Every entry in this file is a machine-learned estimate of what the listed functional would return, not a calculated or measured result. Some random noise has been added.

Checked the ML-HSE06 binding energy (separated minus paired, all defects neutral) for the first-neighbour pair formed by a single Se atom replacing Si and the Zr interstitial in SiGe (F-43m) and got about 1.4 eV.
With ML-r2SCAN+rVV10, the relaxed separation energy per unit area for Co(0001) bonded to baddeleyite-type ZrO2(001) with C at 3.7 atoms per nm² in between (remark: this method failed a lab check: a work of adhesion's change between two substrates) is 1.21 J/m².
As for the amorphous La0.6Al0.4O1.5/Ge(001) interface with a single Ag interstitial (remark: an idealized interface; a learned potential made the glass), the interfacial dopant segregation energy with ML-r2SCAN comes out at about -1.8 eV.
The incremental binding energy (separate cluster and interstitial minus the combined complex, all neutral) that ML-HSE06 assigns to one O atom in an interstitial position trapped by a vacant site bordered by three Bi in substitutional positions in Si is 0.9 eV.
Method: ML-HSE06; property: neutral-pair binding energy; structure: interstitial O next to the P-on-Ga substitution in crystalline InGaZnO4, with Ga and Zn ordered in rows; value: 2.5 eV.
System: a pair of adjacent defects in SiGe, ordered as zinc blende (the real alloy is random) comprising the Ge vacancy and the O interstitial; functional: ML-HSE06; neutral binding energy (referenced to the two isolated neutral defects, positive if pairing is favoured): about 1.6 eV.
Estimated binding energy (drop in energy from two distant neutral defects to one neutral pair) for an interstitial Au atom and Na at a site normally held by Ti on neighbouring sites in rutile TiO2 (ML-HSE06): 2.6 eV.
The ML-r2SCAN+rVV10 value of the film-substrate work of separation (including relaxation, with the impurity remaining on the surface where it is more stable) for the CuAu(101)/rhombohedral oxyfluoride-type YOF(0001) stack with Mg at 0.89 monolayer coverage between the layers (remark: this method failed a lab check: a work of adhesion's change between two substrates) is 0.9 J/m².
Based on ML-r2SCAN+rVV10, the separation energy per unit area (after relaxation, impurity kept on the side that minimizes the energy) for Pd(111) deposited over a sheet density of 4.9e14 N atoms per cm² on MoC(10-10) (tungsten carbide structure) (remark: this method has passed no lab check, and failed one on pairs that react) is estimated at 3.4 J/m².
We consider vanadium on the Si sublattice adjacent to F on the Si sublattice in SiGe, for which the ML-HSE06 complex binding energy (sum of the two neutral formation energies minus that of the neutral pair) is 0.4 eV.
The ML-HSE06 prediction for the neutral-state binding energy of fluorite CeO2 containing H substituting for O and Cu at an interstitial site as nearest neighbours is 2.3 eV.
For reference, the ML-r2SCAN+rVV10 relaxed work of adhesion for Ni(111) on TaN-ended ε-TaN-type TaN(11-21) with 1.9 atoms/nm² of H where the two meet (remark: this method has passed no lab check, and failed one on pairs that react) is 3.3 J/m2.
Using ML-r2SCAN, we find that the relaxed adhesion energy (work per area to split the interface, minimized over which surface keeps the impurity) for Sb(0001) in contact with tugarinovite-type WO2(111) across an interface containing 3.6e14 atoms/cm² of H (remark: not checked against measurements) is about 0.2 J/m2.
With the ML-r2SCAN+rVV10 functional, the work of adhesion (energy per area to part the interface into relaxed surfaces, leaving the impurity where the energy is lower) for the Au(001)/rutile-type ZnF2(110) stack with 1.9 atoms/nm² of H between the layers (remark: this method failed a lab check: a work of adhesion's change between two substrates) works out to 0.7 J/m².
Question: For Al on a host lattice site at the boundary between Ge(110) and a film of ScCu (relaxed from COD 1523972) (remark: an idealized interface), what is the solute segregation energy (energy with the dopant at its preferred interface site less that with it in the semiconductor) in ML-r2SCAN? Answer: -0.9 eV.
We report the ML-r2SCAN segregation energy for Zr at an interstitial site at the SiGe(001) face beneath a layer of amorphous Ti0.8Si0.2O2 (remark: an idealized interface; a learned potential made the glass) as -3.5 eV.
Modelling a film of AgMg(110) on Mg-ended MgB2(0001) (aluminium diboride structure) with 1/2 ML of F at the interface (remark: this method has passed no lab check, and failed one on pairs that react) with ML-r2SCAN+rVV10, one finds that the interfacial work of separation (both surfaces relaxed, impurity retained by the one that binds it more strongly) is 1.2 J/m².
